compound & symmetry & functional & intrinsic resistivity at 300 K [μΩ·cm] \\
\hline
BaLaSi$_4$ & I$\bar{4}$m2, tetragonal & ML-DFT-r2SCAN & 32.8 \\
CuPt$_5$P & P4/mmm, tetragonal & ML-DFT-r2SCAN & 17.4 \\